Machine-learning estimates, not calculations

L12 HfIr₃(111) on a cubic LaRu₂(111) substrate; surrogate r2SCAN+rVV10; work of interfacial separation 4 J m⁻²
cubic ZrN(100) on a rhombohedral KErTe₂(0001) substrate; surrogate r2SCAN+rVV10 (remark: this method failed a lab check: work of separation); work of interfacial separation 0.2 J m⁻²
hexagonal MoTe₂(0001) on a tetragonal NbO₂(100) substrate; surrogate r2SCAN+rVV10; work of interfacial separation 0.3 J m⁻²
C2/c BiO2(100) on Pnma Ca2SiO4(010); surrogate r2SCAN+rVV10; work of interfacial separation 1.5 J m⁻²